## Sr8Ir2In [C2/m]
ML-r2SCAN results
ħω_p,min: 1.73 eV

## film of cubic ZrIr3(100) on cubic CsCl(110)
ML-r²SCAN+rVV10 results
interface dipole potential step ΔV: 2.81 eV

## CdGa2Br5F3 [R-3m]
ML-r²SCAN+rVV10 results
electron density-of-states effective mass: 0.41 m₀

## MgPdCu3 [I4mm]
ML-r2SCAN results
vF,rms: 8.9 ×10⁵ m/s